Machine-learning estimates, not calculations

Q: What does surrogate r2SCAN+rVV10 give for cubic HoRh(110) deposited on hexagonal NbSi2(0001)?
A: The work of separation is 3.4 J/m².

Q: What does surrogate r2SCAN+rVV10 give for P4/mmm CoPt(100) on Fm-3m RbI(100) (remark: this method failed a lab check: work of separation)?
A: The work of separation is 0.7 J/m².

Task: estimate the surrogate r2SCAN+rVV10 result for Fm-3m LaSb(100) on Fm-3m LaMg3(111).
Answer: work of separation 1.2 J/m²

Q: What does surrogate r2SCAN+rVV10 give for I4/mmm In(101) on P213 CoSi(100)?
A: The work of separation is 1.9 J/m².

Task: estimate the surrogate r2SCAN+rVV10 result for Al3Sc(111) on Ti-ended Ti3AlC2(0001) (312 MAX structure) (remark: this method has passed no lab check, and failed one on pairs that react).
Answer: work of separation 3.6 J/m²

Q: What does surrogate r2SCAN+rVV10 give for orthorhombic Ru4Si3(010) deposited on cubic YZn(110)?
A: The work of separation is 3.3 J/m².

Q: What does surrogate r2SCAN+rVV10 give for cubic CoSi2(110) deposited on HfO2(010) [Pbca] (remark: this method failed a lab check: work of separation)?
A: The work of separation is 1.8 J/m².

Task: estimate the surrogate r2SCAN+rVV10 result for tetragonal Hf2Si(211) deposited on monoclinic MoTe2(001).
Answer: work of separation 1.3 J/m²

Q: What does surrogate r2SCAN+rVV10 give for monoclinic TaSe3(001) deposited on hexagonal YB2(11-20)?
A: The work of separation is 1.6 J/m².

Task: estimate the surrogate r2SCAN+rVV10 result for Immm Ti3B4(001) on Fm-3m Pt(110).
Answer: work of separation 5.7 J/m²

Task: estimate the surrogate r2SCAN+rVV10 result for orthorhombic OsSb2(101) deposited on trigonal MgAl2C2(10-11).
Answer: work of separation 1.3 J/m²

Q: What does surrogate r2SCAN+rVV10 give for I-43d Cu15Si4(110) on P-6m2 MoP(0001)?
A: The work of separation is 4.2 J/m².